Estimated by a model fitted to DFT

| crystal | functional | separation work [J m-2] |
|---|---|---|
| Cmcm YGe(001) on Fm-3m Ir(110) | ML-predicted r2SCAN+rVV10 | 3.97 |